Approximate values from a learned model for known or invented materials

Formula; Space group; System; Functional; Remark; Result
triclinic AuCdNa2Br6; #1; -; ML-r²SCAN+U+rVV10; -; electron effective mass 9 m0
rhombohedral Ta3HfO6; #148; Va_O center; ML-DD-RSH-CAM; further charges may be stable; (+/0) defect level above the top of the valence band 0.6 eV
monoclinic Ir2P3S; #4; -; ML-HSE; -; predicted E_g 1.1 eV
Cr3Si/InAlAs2(001) Schottky junction; -; -; ML-r²SCAN; -; interfacial energy 2.0 J/m²